According to ML-HSE06+SOC, InP/Al0.875Ga0.125As on Ge(110) (remark: this method failed a lab check) has a valence-band edge of InP above that of Al0.875Ga0.125As of 0.25 eV.

According to ML-HSE06+SOC, InAs0.9375Sb0.0625/Hg0.4375Zn0.125Mg0.4375S0.75Se0.25 on InP(001) (remark: this method failed a lab check) has a valence-band edge of InAs0.9375Sb0.0625 above that of Hg0.4375Zn0.125Mg0.4375S0.75Se0.25 of 1.33 eV.

According to ML-HSE06+SOC, In0.875Ga0.125As/In0.25Al0.75As on GaSb(001) (remark: this method failed a lab check) has a valence-band edge of In0.875Ga0.125As above that of In0.25Al0.75As of 0.15 eV.

At the ML-HSE06+SOC level, CdS0.6875Se0.3125/In0.6875Ga0.3125As0.5Sb0.5 on InAs0.75Sb0.25(001) (remark: this method failed a lab check) shows a valence-band edge of CdS0.6875Se0.3125 above that of In0.6875Ga0.3125As0.5Sb0.5 of -1.30 eV.

According to ML-HSE06+SOC, the GaP/InxAl1−xAs (x = 0.4375) heterojunction, (001) orientation, at the in-plane lattice constant of InP (remark: this method failed a lab check) has a valence-band edge of GaP above that of In0.4375Al0.5625As of 0.26 eV.

According to ML-HSE06+SOC, the Si0.625Ge0.3125Sn0.0625/Si0.71875Ge0.25Sn0.03125 heterojunction, (001) orientation, at the in-plane lattice constant of Ge (remark: this method failed a lab check) has a valence-band edge of Si0.625Ge0.3125Sn0.0625 above that of Si0.71875Ge0.25Sn0.03125 of 0.05 eV.

According to ML-HSE06+SOC, AlSb/In0.0625Ga0.9375As0.125Sb0.875 on GaSb(001) (remark: this method failed a lab check) has a valence-band edge of AlSb above that of In0.0625Ga0.9375As0.125Sb0.875 of -0.42 eV.

At the ML-HSE06+SOC level, the GaAs1−xPx (x = 0.6875)/In0.1875Al0.1875Ga0.625P heterojunction, (001) orientation, at the in-plane lattice constant of AlAs0.0625P0.9375 (remark: this method failed a lab check) shows a valence-band edge of GaAs0.3125P0.6875 above that of In0.1875Al0.1875Ga0.625P of 0.27 eV.